Estimates, from a fitted model

For each compound: ML-estimated bandgap [eV]; ML-estimated volume per atom [Å^3]
cesium tantalate: 3.86, 17.42
Ge₀.₆Pb₀.₄S: 1.33, 23.2
Ge₂Hg₃Na₂Se₈: 2.02, 27.0
CsSnF₁.₈₉Br₁.₁₁: 3.49, 28.8
Zr3Ge0.1Ti0.9O8: 3.93, 11.20
Cu₁.₉₂S₀.₀₀₅₄N₀.₀₈₄₆O₀.₉₉: 2.45, 13.07
Ba₃C₀.₀₂Si₃.₉₈: 0.44, 30.3
BeSe₄Y₂ [Fd-3m]: 2.15, 24.7
Na₀.₃Ag₁.₇MoO₄: 3.04, 14.13
BaRbSbO0.45S2.55: 2.48, 29.5
Hf₀.₀₃Zr₀.₉₇O₂: 5.32, 11.44
Al₄As₁₀BaCa₆Mg₂: 1.27, 24.1
La4Si3S6O6: 4.22, 18.30
As2SeO2: 2.51, 18.83
Mg4Cd3Te7: 2.53, 33.1
GaO₅PZn₂: 4.76, 12.64